Estimated by a model fitted to DFT

According to estimated HSE06, Zr_Si with a neighbouring V_Si in the 0 charge state in SiC (F-43m) (3C) has a migration barrier of 5.72 eV.
At the surrogate HSE06 level, a nearest-neighbor pair of a Li atom at an interstitial site and a V_Zn vacancy in B4 ZnO shows a binding energy of the complex formed via v_Zn(-2) + Li_i(+1) → v_Zn–Li_i(-1) of 2.51 eV.
According to ML-HSE06, As at an O site paired with Zn substituting for Al in theta-Al2O3 (C2/m) has a stabilization energy of the pair in As_O(0) + Zn_Al(-1) → As_O–Zn_Al(-1) of 0.38 eV.
According to ML-estimated HSE06, substitutional Na on the Hf sublattice beside Al at a Hf site in baddeleyite-type HfO2 has a fixed-charge binding energy (q = -1) of 1.35 eV.
At the ML-HSE06 level, Ge replacing a Zr atom next to a Ti atom occupying a Hf site in Hf0.5Zr0.5O2 in hafnia's polar orthorhombic form, with Hf and Zr in alternate (001) planes shows a binding energy (positive if they attract) (between neutral defects) of 0.23 eV.
At the surrogate HSE06 level, the C_O-Fe_Ga complex in β-Ga2O3 (C2/m) (remark: shallow levels aren't counted) shows a transition level above valence band (+3/0) of 2.5 eV.
At the ML-predicted HSE06 level, C at an O site next to an extra, interstitial Cu atom in monoclinic ZrO2 (remark: shallow levels aren't counted) shows an energy of the -1/-3 transition above the valence band top of 5.14 eV.
At the ML-predicted r2SCAN level, Na migration by the vacancy mechanism in NiSi2 (Fm-3m) (fluorite-type, on Si's site, paired with a vacancy of Si) shows a diffusion barrier of 2.1 eV.
According to ML-estimated HSE06, the nearest-neighbour pair of Nb on the Si sublattice and H at an interstitial site in α-quartz SiO2 (remark: shallow levels aren't counted) has a 0/-1 level, VBM-referenced of 5.96 eV.
At the ML-estimated HSE06 level, niobium replacing a gallium atom beside boron on the gallium site in wurtzite GaN (P63mc) (remark: shallow levels aren't counted) shows a transition level above valence band (+2/+1) of 2.11 eV.
At the ML-predicted HSE06 level, the O interstitial as a nearest neighbour of the Nb-on-Si substitution in diamond cubic Si (Fd-3m) shows a charge-conserving binding energy for Nb_Si(+1) + O_i(0) → Nb_Si–O_i(+1) of 0.4 eV.
According to ML-HSE06, As on the N sublattice directly beside In at a site normally held by Al in wurtzite AlN has a binding energy of the +2 complex of 0.23 eV.